Machine-learning estimates, not calculations

ZrGe2(010) (Cmcm) on top of IrGe(001) (Pnma) was studied in ML-predicted r2SCAN+rVV10, where its work of separation equals 2.93 J/m². Within ML-predicted r2SCAN+rVV10, Bi2S3(100) (Pnma) on top of LiBr(100) (Fm-3m) is found to have a work of separation of 0.29 J/m². Within ML-predicted r2SCAN+rVV10, PtCoO2(01−12) with a Cu(111) overlayer (remark: this method has passed no lab check, and failed one on pairs that react) is found to have a work of separation of 2.24 J/m². Within ML-predicted r2SCAN+rVV10, Ti(10-10) (P6_3/mmc) on top of Ti3AlN(110) (Pm-3m) is found to have a work of separation of 4.28 J/m².